Output of a DFT surrogate for materials that may not exist (not simulated directly).

With ML-r2SCAN, we obtain for Na5CaTaP4 [Cc] a ΔE_f of -0.74 eV/atom.
Calculations on P3H7NSe2 [P212121] with ML-r2SCAN+rVV10 yield a ΔE_f of -0.23 eV/atom.
With ML-r2SCAN, we obtain for NiPt15P8 [R-3m] a ΔE_f of -0.48 eV/atom.
Calculations on Y3C5 [P4/mmm] with ML-r2SCAN yield a ΔE_f of -0.40 eV/atom.